Surrogate-model predictions

[ML-HSE06] CaF2, Nb_Ca with a neighbouring V_Ca carrying total charge 0, fluorite-type: long-range migration barrier = 2.98 eV
[surrogate HSE06] C (Fd-3m), interstitial Re diffusion, diamond-cubic, charge +1: long-range migration barrier = 3.75 eV
[estimated r2SCAN] SiC (F-43m), vanadium migration by the vacancy mechanism, 3C, on Si's site, paired with a vacancy of Si, charge -2: migration barrier = 3.7 eV
[ML-predicted r2SCAN] zinc-blende GaP, diffusing Br interstitials carrying total charge -1: migration energy = 0.92 eV
[ML-predicted HSE06] orthorhombic YF3, Be_int, q = +2: migration barrier = 0.98 eV
[surrogate r2SCAN] Si, interstitial I atom in the +3 charge state, diamond-cubic: migration energy = 1.88 eV
[ML-predicted HSE06] HfO2, diffusing N interstitials with charge +3, monoclinic: migration barrier = 1.9 eV
[ML-r²SCAN] MoS2 (P63/mmc), vanadium migration by the interstitial mechanism, bulk 2H, charge +2: migration barrier = 1.41 eV
[ML-predicted r2SCAN] ZrSiO4 (I41/amd), interstitial In atom, q = +1, zircon-type: hopping barrier for long-range diffusion = 0.16 eV
[ML-predicted r2SCAN] zinc-blende GaAs, S interstitial in the -2 charge state: migration energy = 1.11 eV
[ML-estimated r2SCAN] TiO2 (P42/mnm), Pt migration by the interstitial mechanism, rutile, charge +4: hopping barrier for long-range diffusion = 1.66 eV
[estimated HSE06] YOF (R-3m), Sn migration by the interstitial mechanism, rhombohedral, charge 0: migration barrier = 1.4 eV
[ML-estimated r2SCAN] zinc-blende ZnSe, interstitial Sb [+3]: migration barrier = 1.12 eV
[ML-predicted r2SCAN] Si2N2O, mobile interstitial Se, q = -2, orthorhombic: migration barrier = 0.89 eV
[ML-r2SCAN] BeO, Ti_Be–V_Be complex in the 0 charge state, wurtzite: rate-limiting migration barrier = 2.36 eV
[ML-predicted r2SCAN] WS2, Ga on interstitial sites, q = +1, bulk 2H: long-range migration barrier = 1.34 eV